Estimates for ideal, clean interfaces

Compound, Functional, Remark, Work of separation W_sep [J m-2]
Ir(111) deposited on cubic HfO2(111), ML-predicted r2SCAN+rVV10, this method failed a lab check: work of separation, 1.4
BaCu4S3(010) deposited on KrF2(101), ML-predicted r2SCAN+rVV10, -, 2.4
RuAl(100) deposited on Cu3Al(100), ML-predicted r2SCAN+rVV10, -, 4.2
GaAs(110) deposited on CuInSe2(110), ML-predicted r2SCAN+rVV10, -, 1.3